Estimates from a network trained on simulations for known or invented materials (not first-principles results)

K3P(10-10)/K2Se3(110) junction / ML-r2SCAN+rVV10 with HSE06 band edges / valence band offset ΔEv (positive if lower in K2Se3): 0.89 eV
Si(100)/SnSe(010) (Cmcm) junction / ML-r2SCAN+rVV10 with HSE06 band edges / valence band offset ΔEv (positive if lower in SnSe): -0.25 eV
Ibam SiS2(100) on C2/m NiPS3(001) / ML-r2SCAN+rVV10 with HSE06 band edges / valence band offset ΔEv (positive if lower in NiPS3): -0.16 eV
Fm-3m LiBr(110) on Fm-3m MgS(100) / ML-r2SCAN+rVV10 with HSE06 band edges / valence band offset ΔEv (positive if lower in MgS): -1.09 eV
CaTiO3(001)/Si(110) junction, fit 2 / ML-r2SCAN+rVV10 with HSE06 band edges / valence band offset ΔEv (positive if lower in Si): -3.51 eV
Fd-3m La2Hf2O7(110) on F-43m TiCoSb(110) / ML-r2SCAN+rVV10 with HSE06 band edges / valence band offset ΔEv (positive if lower in TiCoSb): -3.12 eV
F-43m AlP(110) on Pm-3m BaSnO3(110), fit 4 / ML-r2SCAN+rVV10 with HSE06 band edges / valence band offset ΔEv (positive if lower in BaSnO3): 2.48 eV
Ba2CaWO6(110)/OsP2(101) junction / ML-r2SCAN+rVV10 with HSE06 band edges / valence band offset ΔEv (positive if lower in OsP2): -2.76 eV
CaSe(100)/AlGa3N4(010) [wurtzite (11-20)] junction / ML-r2SCAN+rVV10 with HSE06 band edges / valence band offset ΔEv (positive if lower in AlGa3N4): 0.83 eV
HfSe2(0001)/Sc2S3(001) junction / ML-r2SCAN+rVV10 with HSE06 band edges / valence band offset ΔEv (positive if lower in Sc2S3): -0.19 eV
NaMgF3(010)/Bi2MoO6(100) junction / ML-r2SCAN+rVV10 with HSE06 band edges / valence band offset ΔEv (positive if lower in Bi2MoO6): -2.47 eV
BaO(100)/InP(100) junction, fit 2 / ML-r2SCAN+rVV10 with HSE06 band edges / valence band offset ΔEv (positive if lower in InP): -1.36 eV
Fm-3m KCl(110) on I-42d CuGaS2(110) / ML-r2SCAN+rVV10 with HSE06 band edges / valence band offset ΔEv (positive if lower in CuGaS2): -3.06 eV
ilmenite-type CaSnO3(10-14)/BaSnO3(110) junction, fit 2 / ML-r2SCAN+rVV10 with HSE06 band edges / valence band offset ΔEv (positive if lower in BaSnO3): -0.11 eV
CsS(011)/ScAuSn(110) junction / ML-r2SCAN+rVV10 with HSE06 band edges / valence band offset ΔEv (positive if lower in ScAuSn): -1.93 eV
R-3m CsICl2(10-11) on I-42d CuInSe2(110) / ML-r2SCAN+rVV10 with HSE06 band edges / valence band offset ΔEv (positive if lower in CuInSe2): -1.40 eV
PdS2(001)/InGaO3(11-20) junction / ML-r2SCAN+rVV10 with HSE06 band edges / valence band offset ΔEv (positive if lower in InGaO3): 1.48 eV
4H SiC(10-10) on I-4 InPS4(100) / ML-r2SCAN+rVV10 with HSE06 band edges / valence band offset ΔEv (positive if lower in InPS4): 0.15 eV
RuAl2(111)/Ga7Te10(01-12) junction / ML-r2SCAN+rVV10 with HSE06 band edges / valence band offset ΔEv (positive if lower in Ga7Te10): 1.04 eV
CuAlS2(110)/ScAl3N4(010) [wurtzite (11-20)] junction / ML-r2SCAN+rVV10 with HSE06 band edges / valence band offset ΔEv (positive if lower in ScAl3N4): 1.18 eV
In4Sn3O12(01-1)/Cu2ZnSnS4(100) junction, fit 2 / ML-r2SCAN+rVV10 with HSE06 band edges / valence band offset ΔEv (positive if lower in Cu2ZnSnS4): -2.34 eV
P3121 BaZnO2(10-10) on F-43m GaP(100) / ML-r2SCAN+rVV10 with HSE06 band edges / valence band offset ΔEv (positive if lower in GaP): -1.90 eV
MgCl2(0001)/ZnSb(100) junction / ML-r2SCAN+rVV10 with HSE06 band edges / valence band offset ΔEv (positive if lower in ZnSb): -4.09 eV
LaOCl(001)/ZnSiO3(110) junction / ML-r2SCAN+rVV10 with HSE06 band edges / valence band offset ΔEv (positive if lower in ZnSiO3): 0.80 eV
P-3m1 ZrS2(0001) on Pnnm FeAs2(010) / ML-r2SCAN+rVV10 with HSE06 band edges / valence band offset ΔEv (positive if lower in FeAs2): -0.40 eV
RbBr(100)/HfS3(001) junction / ML-r2SCAN+rVV10 with HSE06 band edges / valence band offset ΔEv (positive if lower in HfS3): 0.03 eV
TbPO4(100)/CaF2(111) junction / ML-r2SCAN+rVV10 with HSE06 band edges (remark: 4f levels left out) / valence band offset ΔEv (positive if lower in CaF2): 1.48 eV
P-4m2 InGaSb2(100) [zincblende (110)] on Pnnm InS(010) / ML-r2SCAN+rVV10 with HSE06 band edges / valence band offset ΔEv (positive if lower in InS): 1.07 eV
Mg4Nb2O9(0001)/MnPS3(001) junction / ML-r2SCAN+rVV10 with HSE06 band edges / valence band offset ΔEv (positive if lower in MnPS3): 0.79 eV
F-43m YPtSb(110) on Fdd2 PtF4(010), fit 2 / ML-r2SCAN+rVV10 with HSE06 band edges / valence band offset ΔEv (positive if lower in PtF4): 2.45 eV
La2O2S(0001)/As2Se3(010) junction / ML-r2SCAN+rVV10 with HSE06 band edges / valence band offset ΔEv (positive if lower in As2Se3): -0.35 eV
cubic GeTe(100)/SnO2(110) junction, fit 2 / ML-r2SCAN+rVV10 with HSE06 band edges / valence band offset ΔEv (positive if lower in SnO2): 3.56 eV